Machine-learning estimates, not calculations

Q: What does estimated r²SCAN+rVV10 give for P63mc GaN(11-20) on P-43m Cu3VS4(110)?
A: The W_sep is 0.9 J m-2.

Task: estimate the estimated r²SCAN+rVV10 result for Ru(0001) deposited on KBr(110) (rock salt type) (remark: this method failed a lab check: a work of adhesion's change between two substrates).
Answer: W_sep 0.7 J m-2

Task: estimate the estimated r²SCAN+rVV10 result for R-3 Pd20Te7(11-20) on C2/m Lu2Si2O7(110) (remark: this method failed a lab check: work of separation).
Answer: W_sep 0.8 J m-2

Task: estimate the estimated r²SCAN+rVV10 result for La(001) deposited on YSi(111) (CrB type) (remark: this method has passed no lab check, and failed one on pairs that react).
Answer: W_sep 1.7 J m-2

Task: estimate the estimated r²SCAN+rVV10 result for Pnma CoB(210) on I4/mcm Ta2Si(211).
Answer: W_sep 4.3 J m-2

Task: estimate the estimated r²SCAN+rVV10 result for P4/mmm CoPt(001) on Fm-3m NdS(100).
Answer: W_sep 2.6 J m-2

Task: estimate the estimated r²SCAN+rVV10 result for R-3c Ni3C(01-12) on P4_12_12 TeO2(101) (remark: this method failed a lab check: work of separation).
Answer: W_sep 1.7 J m-2

Task: estimate the estimated r²SCAN+rVV10 result for I4/mmm Y2BiO2(101) on P63/mmc BaAgP(0001) (remark: this method failed a lab check: work of separation).
Answer: W_sep 0.6 J m-2

Task: estimate the estimated r²SCAN+rVV10 result for Fd-3m ScNi2(110) on P63/mmc InSe(0001) (remark: this method failed a lab check: work of separation).
Answer: W_sep 1.7 J m-2

Q: What does estimated r²SCAN+rVV10 give for P3_121 IrGe4(10-10) on Pnnm Bi2O2S(110) (remark: this method failed a lab check: work of separation)?
A: The W_sep is 0.8 J m-2.

Q: What does estimated r²SCAN+rVV10 give for CuPd(110) deposited on NbC(110) (rock salt type) (remark: this method has passed no lab check, and failed one on pairs that react)?
A: The W_sep is 3.7 J m-2.

Task: estimate the estimated r²SCAN+rVV10 result for Au(111) deposited on LaAlO3(10−14) (rhombohedral perovskite type) (remark: this method failed a lab check: a work of adhesion's change between two substrates).
Answer: W_sep 0.8 J m-2